crystal; symmetry; theory; me* [mₑ]
Cl2 F5 La1 Pb2; C2/m; ML-r2SCAN+rVV10; 0.85
RuTeSe; Pmn21; ML-r2SCAN+rVV10; 0.64
lanthanum trifluoride (LaF₃); P6₃/mmc; ML-r2SCAN meta-GGA; 32
Be1 Mg1 Nb2 Se3 Te3; P2₁2₁2; ML-r2SCAN+rVV10; 1.22